Rough figures, taken from calculations and perturbed at random.

Within the approximate PBE0 approximation, the pairing energy (Na_{Mg}[0] + V_{Mg}[+1] -> (Na_{Mg}–V_{Mg})[+1], positive = bound) for a Mg-site vacancy neighboring a Na substitutional on Mg in MgO (Fm-3m) takes the value 0.42 eV.
The approximate HSE06 value of the pairing energy (F_{O}[+1] + N_{O}[+2] -> (F_{O}–N_{O})[+3], positive = bound) for F on O's site next to N on O's site in rhombohedral LaAlO3 (R-3c) (remark: the host may rearrange around F_O–N_O(+3); the host may rearrange around N_O(+2)) is about -0.20 eV.
Approximate HSE06 predicts the pairing energy (Fermi level at the host's own trapped hole's level, positive = bound) for a Mg substitutional on Ga neighboring a C substitutional on O in β-Ga2O3 (remark: C_O–Mg_Ga(+5) has rearranged away from the named sites; C_O–Mg_Ga(+5) may not be converged; the host may rearrange around C_O–Mg_Ga(+5); C_O(+5) may not be converged) to be about 3.6 eV.
With the approximate HSE06 functional, the pairing energy (Fermi level at the conduction band minimum, positive = bound) for a C substitutional on O neighboring an Al substitutional on Ga in beta-Ga2O3 (C2/m) works out to about -0.76 eV.
The pairing energy (Fermi level at the conduction band minimum, positive = bound) that approximate HSE06 assigns to a C-site vacancy neighboring an O substitutional on C in 4H-SiC is about 2.21 eV.
What does approximate HSE06 give for the pairing energy (Fermi level at the conduction band minimum, positive = bound) of a N self-interstitial neighboring a S substitutional on N in wurtzite GaN? about 0.4 eV.
Result for S on Si's site next to Sb on Si's site in diamond cubic Si (Fd-3m), approximate HSE06 level, pairing energy (S_{Si}[0] + Sb_{Si}[+1] + e⁻ -> (S_{Si}–Sb_{Si})[0], positive = bound): about 1.28 eV.
We consider a Sn substitutional on Hf neighboring a C substitutional on O in m-HfO2 (remark: the host may rearrange around C_O–Sn_Hf(+6); C_O–Sn_Hf(+6) may not be converged; the host may rearrange around C_O(+6); C_O(+6) may not be converged), for which the approximate PBE0 pairing energy (C_{O}[+6] + Sn_{Hf}[0] -> (C_{O}–Sn_{Hf})[+6], positive = bound) is 0.0 eV.
